Surrogate-model predictions

With ML-r²SCAN+rVV10, we obtain for Sc2O3(110) (bixbyite structure) covered by CuZn(110) (remark: this method failed a lab check: a work of adhesion's change between two substrates) a work of interfacial separation per unit area of 0.9 J m-2.

Calculations on a cubic ZnSe(111)B/orthorhombic AgCuS(001) stack with ML-r²SCAN+rVV10 yield an interface separation energy of 1.5 J m-2.

With ML-r²SCAN+rVV10, we obtain for P4/mmm FePt(101) on Pnma BaCl2(001) (remark: this method failed a lab check: work of separation) an interface separation energy of 0.6 J m-2.

With ML-r²SCAN+rVV10, we obtain for a tetragonal TaP(101)/cubic NdMg2(110) stack an interface separation energy of 2.8 J m-2.

Calculations on a cubic Cu(110)/hexagonal PtSn(10-10) stack with ML-r²SCAN+rVV10 yield an interface separation energy of 2.2 J m-2.

With ML-r²SCAN+rVV10, we obtain for a cubic SrHg(110)/hexagonal CuScO2(11-20) stack (remark: this method failed a lab check: work of separation) an interface separation energy of 1.5 J m-2.

Calculations on an orthorhombic LaRh(001)/orthorhombic HfGeTe4(010) stack with ML-r²SCAN+rVV10 (remark: this method failed a lab check: work of separation) yield an interface separation energy of 1.6 J m-2.

With ML-r²SCAN+rVV10, we obtain for a cubic CoSi(111)/hexagonal Ti3AlC2(0001) stack an interface separation energy of 5 J m-2.

Calculations on Pm-3m ErMg(111) on P6/mmm LaZn5(0001) with ML-r²SCAN+rVV10 yield an interface separation energy of 3 J m-2.

With ML-r²SCAN+rVV10, we obtain for a tetragonal CuAl2(101)/tetragonal SmSF(001) stack (remark: this method failed a lab check: work of separation) an interface separation energy of 1 J m-2.

With ML-r²SCAN+rVV10, we obtain for a hexagonal SrPd5(0001)/cubic ThTe(110) stack an interface separation energy of 3.4 J m-2.

With ML-r²SCAN+rVV10, we obtain for a cubic CdSe(110)/rhombohedral InF3(10-14) stack an interface separation energy of 0.9 J m-2.

Calculations on a cubic TiRu(100)/rhombohedral Sb(01-15) stack with ML-r²SCAN+rVV10 yield an interface separation energy of 3.1 J m-2.

Calculations on a cubic K2SnCl6(100)/cubic MgTe2(100) stack with ML-r²SCAN+rVV10 yield an interface separation energy of 0.3 J m-2.

With ML-r²SCAN+rVV10, we obtain for Cmcm VB(010) on Pnma Ca2Si(100) (remark: this method failed a lab check: work of separation) an interface separation energy of 2.4 J m-2.

Calculations on a tetragonal Ir3Si(001)/cubic Mo(100) stack with ML-r²SCAN+rVV10 yield an interface separation energy of 5.8 J m-2.

With ML-r²SCAN+rVV10, we obtain for an orthorhombic TiB(001)/tetragonal AgInS2(101) stack (remark: this method failed a lab check: work of separation) an interface separation energy of 2.5 J m-2.

With ML-r²SCAN+rVV10, we obtain for P4/mmm FePd(001) on Fm-3m Ag(100) an interface separation energy of 3 J m-2.

With ML-r²SCAN+rVV10, we obtain for Pm-3m CoAl(111) on Pnma Cr3C(001) an interface separation energy of 5.4 J m-2.

Calculations on a monoclinic MoO2(10-1)/cubic NiSi2(111) stack with ML-r²SCAN+rVV10 yield an interface separation energy of 1.6 J m-2.

Calculations on a tetragonal Zr5Te4(110)/orthorhombic SnS(100) stack with ML-r²SCAN+rVV10 (remark: this method failed a lab check: work of separation) yield an interface separation energy of 0.5 J m-2.

With ML-r²SCAN+rVV10, we obtain for P6/mmm TiB2(0001) on P6/mmm CoSn(10-10) an interface separation energy of 4.4 J m-2.

With ML-r²SCAN+rVV10, we obtain for a cubic NbO(100)/orthorhombic Pd3S(001) stack an interface separation energy of 3.2 J m-2.

With ML-r²SCAN+rVV10, we obtain for an orthorhombic Sr2PdO3(101)/orthorhombic GeSe(100) stack an interface separation energy of 0.8 J m-2.

With ML-r²SCAN+rVV10, we obtain for Pm-3m PaIr3(100) on Pa-3 RuTe2(100) (remark: this method failed a lab check: work of separation) an interface separation energy of 2.5 J m-2.

Calculations on a cubic Yb(111)/rhombohedral MoB2(01-12) stack with ML-r²SCAN+rVV10 yield an interface separation energy of 2.6 J m-2.

Calculations on Pnma Ru2Si(010) on R-3m RbLuO2(10-14) with ML-r²SCAN+rVV10 (remark: this method failed a lab check: work of separation) yield an interface separation energy of 0.9 J m-2.

Calculations on Nb2O5(111) (B-type pentoxide structure) covered by Ni(111) with ML-r²SCAN+rVV10 (remark: this method failed a lab check: a work of adhesion's change between two substrates) yield a work of interfacial separation per unit area of 1.3 J m-2.

Calculations on a hexagonal NiSb(10-11)/monoclinic Cu6Sn5(001) stack with ML-r²SCAN+rVV10 yield an interface separation energy of 2.2 J m-2.

With ML-r²SCAN+rVV10, we obtain for Zr-terminated CaZrO3(010) (orthorhombic perovskite structure) covered by Cu3Au(111) (remark: this method failed a lab check: a work of adhesion's change between two substrates) a work of interfacial separation per unit area of 1.2 J m-2.

Calculations on Fm-3m NiO(100) on Pa-3 RuSe2(100) with ML-r²SCAN+rVV10 yield an interface separation energy of 0.9 J m-2.

Calculations on Fd-3m TiW(111) [bcc (111)] on Pnma LaInO3(110) with ML-r²SCAN+rVV10 (remark: this method failed a lab check: work of separation) yield an interface separation energy of 3.4 J m-2.